Output of a DFT surrogate for known or invented materials (not calculations):

ML-DFT-HSE06 run on InGaSiTeSe [P3m1] finished: estimated VBM–CBM gap = 1.01 eV